Predictions of a model fitted to DFT for materials that may not exist (not calculations):

crystal  symmetry  system  method  ionization potential [eV]
LiBi9Rh3WO21 (010)  No. 36  from the bulk band edges  ML-hybrid DFT (HSE06)  4.7